Within ML-r2SCAN, NaNi(SO4)F (space group C2/c) (remark: without LO-TO splitting) is found to have a top optical phonon of 1171 cm-1.

Ti11V5Mo12Ru4 (space group P-31m) was studied in ML-r2SCAN (remark: without LO-TO splitting), where its top optical phonon equals 337 cm-1.

Cd2SnSe4 (space group I-4) was studied in ML-r2SCAN+rVV10 (remark: without LO-TO splitting), where its top optical phonon equals 233 cm-1.

BaCoSn3Os2O12 (space group R3m) was studied in ML-r2SCAN+U (remark: without LO-TO splitting), where its top optical phonon equals 759 cm-1.

NaZn2SiMoN7 (space group F222) was studied in ML-r2SCAN (remark: without LO-TO splitting), where its top optical phonon equals 1326 cm-1.

K2LiVO4 (space group P21) was studied in ML-r2SCAN (remark: without LO-TO splitting), where its top optical phonon equals 902 cm-1.

Within ML-r2SCAN, Cu2MgZrO4 (space group Pbcm) (remark: without LO-TO splitting) is found to have a top optical phonon of 760 cm-1.

Within ML-r2SCAN, GaWO3(OH)3 (space group P63) (remark: without LO-TO splitting) is found to have a top optical phonon of 3516 cm-1.

CoPtSbO6 (space group P-1) was studied in ML-r2SCAN+U (remark: without LO-TO splitting), where its top optical phonon equals 716 cm-1.

H2SO3 (space group P-3) was studied in ML-r2SCAN (remark: without LO-TO splitting), where its top optical phonon equals 3421 cm-1.

MgTiIr2 (space group Fm-3m) was studied in ML-r2SCAN (remark: without LO-TO splitting), where its top optical phonon equals 336 cm-1.

Within ML-r2SCAN, Ca2BeYN (space group P4/mmm) (remark: without LO-TO splitting) is found to have a top optical phonon of 518 cm-1.

FeCuF5 (space group C2/c) was studied in ML-r2SCAN+U (remark: without LO-TO splitting), where its top optical phonon equals 615 cm-1.

Within ML-r2SCAN, MgAu2(MoO4)4 (space group Fdd2) (remark: without LO-TO splitting) is found to have a top optical phonon of 999 cm-1.

Within ML-r2SCAN+rVV10, Cs2GdYS4 (space group P-3m1) (remark: without LO-TO splitting) is found to have a top optical phonon of 298 cm-1.

Within ML-r2SCAN, Hf3SnC (space group Pm-3m) (remark: without LO-TO splitting) is found to have a top optical phonon of 550 cm-1.

BaZrWO6 (space group P-31c) was studied in ML-r2SCAN (remark: without LO-TO splitting), where its top optical phonon equals 778 cm-1.

Pr7ScAg8O16 (space group R-3m) was studied in ML-r2SCANh (remark: without LO-TO splitting), where its top optical phonon equals 644 cm-1.

Within ML-r2SCAN+rVV10, CsVSe2 (space group Fddd) (remark: without LO-TO splitting) is found to have a top optical phonon of 354 cm-1.

Nb3Fe3N (space group Fd-3m) was studied in ML-r2SCAN (remark: without LO-TO splitting), where its top optical phonon equals 597 cm-1.

Within ML-r2SCANh, SrCaMgSi2O7 (space group Cmm2) (remark: without LO-TO splitting) is found to have a top optical phonon of 1069 cm-1.

Within ML-r2SCAN, Cs2SiB4O9 (space group C2) (remark: without LO-TO splitting) is found to have a top optical phonon of 1472 cm-1.

SrHfV2MoO11 (space group Cc) was studied in ML-r2SCAN (remark: without LO-TO splitting), where its top optical phonon equals 1005 cm-1.

BiScS3 (space group R3c) was studied in ML-r2SCAN+rVV10 (remark: without LO-TO splitting), where its top optical phonon equals 348 cm-1.

VAg3 (space group P63/mmc) was studied in ML-r2SCAN (remark: without LO-TO splitting), where its top optical phonon equals 205 cm-1.

Within ML-r2SCAN+rVV10, Rb2ZrSe3 (space group C2/c) (remark: without LO-TO splitting) is found to have a top optical phonon of 280 cm-1.

Within ML-r2SCAN, SrCo2Cu5F18 (space group P21) (remark: without LO-TO splitting) is found to have a top optical phonon of 587 cm-1.

LaAgMgTeO6 (space group P21) was studied in ML-r2SCAN (remark: without LO-TO splitting), where its top optical phonon equals 722 cm-1.

Within ML-r2SCAN, Nd3PtGaO7 (space group Pc) (remark: without LO-TO splitting) is found to have a top optical phonon of 701 cm-1.

Within ML-r2SCAN+rVV10, MgHg2O2S (space group Cmc21) (remark: without LO-TO splitting) is found to have a top optical phonon of 593 cm-1.

Within ML-r2SCAN+rVV10, KPdVO4 (space group P-1) (remark: without LO-TO splitting) is found to have a top optical phonon of 900 cm-1.

Within ML-r2SCAN, Ag6P4S3O15 (space group P21/c) (remark: without LO-TO splitting) is found to have a top optical phonon of 1292 cm-1.